Estimates from a network trained on simulations for possibly hypothetical materials (not simulated directly).

Calculations on F<sub>7</sub>Gd<sub>2</sub>K (space group No. 65) with ML-r2SCAN yield a CB1–CB2 separation within the CBM spin channel of 0.01 eV.

Calculations on YVO2(SO3)2 (space group Aem2) with ML-r2SCAN yield a hole density-of-states effective mass of 4.2 m₀.